Neural-network predictions for possibly hypothetical materials (not calculations)

Calculations on amorphous Hf55Al23Sc22 oxide with ML-r2SCAN+rVV10 (remark: a learned potential made the glass) yield a mass density ρm of 7.20 g cm⁻³.

With ML-HSE06, we obtain for ZnGaGe2P4 (I-42m) an estimated energy band gap of 0.00 eV.

With ML-r²SCAN, we obtain for Sr2Ba18O15F3 (P4/nmm) a modulus of rigidity of 31.6 GPa.

With ML-r2SCAN+rVV10, we obtain for Zn2MgTe2Se(11-20) surface (P3m1) (from the bulk band edges) an ionization potential (IP) of 5.54 eV.